Machine-learning estimates, not calculations

Within surrogate HSE06, the P_N substitutional defect and Ta on the Ga sublattice on neighbouring sites in wurtzite GaN is found to have a defect-pair binding energy for P_N(0) + Ta_Ga(+1) → P_N–Ta_Ga(+1) of 0.18 eV.
Within ML-predicted HSE06, a nearest-neighbor pair of interstitial O and Ti in place of one Ce atom in ceria (CeO2) (Fm-3m) is found to have a binding energy (positive if they attract) (Ti_Ce(0) + O_i(-2) → Ti_Ce–O_i(-2)) of 0.9 eV.